- B6AsP5 (space group C222), P–B antisite pair, charge: 0: ML-r²SCAN+rVV10 E_f (close antisite pair) 2.57 eV
- La3CrWO6Se3 (space group P6_3/m), Cr–W antisite pair, charge: 0: ML-r2SCAN E_f (close antisite pair) 4.19 eV